# Properties predicted by machine learning

| crystal | space group | system | functional | remark | result |
|---|---|---|---|---|---|
| Ag2 Pa1 Rb2 Te4 | C2/m | - | ML-r2SCAN+rVV10 | - | incompressibility 26.5 GPa |
| Sn2 W1 Zn1 | P4/mmm | - | ML-r²SCAN | - | plasma energy ħω_p 4.69 eV |
| NbGa3 contact on Ge(001) | - | - | ML-r2SCAN with HSE06 band edges | this method failed a lab check | barrier height ΦBn 0.54 eV |
| Ca1 Cu1 Ga1 Ge2 | I-4m2 | - | ML-r²SCAN | - | estimated bandgap 0.00 eV |
| Au4 Ca1 P3(100) surface | Pnma | - | ML-RPBE | - | S adsorption energy (RPBE) -0.75 eV |
| Mg4Ta6O19 | I23 | (110) surface | ML-r2SCAN+rVV10 | - | surface energy σ 1.21 J m⁻² |
| 1L-PdSe2 contacted by Cu(100) | - | - | ML-r2SCAN+rVV10 with HSE06 band edges | this method failed a lab check | barrier height ΦBn 0.89 eV |
| Hf4Al10InGa | Pbam | - | ML-r²SCAN | - | incompressibility 113 GPa |
| Y2Ge3O3N4 | Cm | - | ML-r²SCAN | - | incompressibility 152 GPa |
| La1 O4 W1(010) surface | Cmmm | from the bulk band edges | ML-HSE | - | VBM depth below vacuum 5.52 eV |
| Ni3Al | Fm-3m | (110) surface | ML-RPBE | - | H adsorption energy (RPBE) -0.57 eV |
| Au3Ca on amorphous HfSiO4 | - | - | ML-r²SCAN | a learned potential made the glass; this method failed a lab check | metal gate effective work function 3.89 eV |